Crystal  Functional  Remark  Schottky barrier to the conduction band [eV]
interface between RhBi and 4H-SiC (0001)  ML-r2SCAN with HSE06 band edges  this method failed a lab check  1.3
interface between V3Pt and β-Ga2O3 (-201)  ML-r2SCAN with HSE06 band edges  this method failed a lab check  -0.2
W5Si3 on 6H-SiC(000-1)  ML-r2SCAN with HSE06 band edges  this method failed a lab check  1.2
interface between TaNi3 and ZnO (0001)  ML-r2SCAN with HSE06 band edges  this method failed a lab check  -0.7
interface between NiAs2 and Si (110)  ML-r2SCAN with HSE06 band edges  this method failed a lab check  0.6
V4As3 on AlGaAs2(001)  ML-r2SCAN with HSE06 band edges  this method failed a lab check  1.1
VIr on GaN(000-1)  ML-r2SCAN with HSE06 band edges  this method failed a lab check  0.5
interface between CaAg and ZnTe (001)  ML-r2SCAN with HSE06 band edges  this method failed a lab check  0.4
interface between PdGe and diamond (110)  ML-r2SCAN with HSE06 band edges  this method failed a lab check  4.2
interface between Pt2Si and AlN (000-1)  ML-r2SCAN with HSE06 band edges  this method failed a lab check  2.5
interface between Ti3AlC2 and O-terminated diamond (001)  ML-r2SCAN with HSE06 band edges  this method failed a lab check  3.6
interface between Ta2Co and ZnS (001)  ML-r2SCAN with HSE06 band edges  this method failed a lab check  1.2
Mg2Y on O-terminated diamond(001)  ML-r2SCAN with HSE06 band edges  this method failed a lab check  4.0
Ag3In on SiGe(110)  ML-r2SCAN with HSE06 band edges  this method failed a lab check  0.8
Ru2P on Si(110)  ML-r2SCAN with HSE06 band edges  this method failed a lab check  0.5
interface between MgRh and Si (111), with S segregated at the interface  ML-r2SCAN with HSE06 band edges  this method failed a lab check  0.6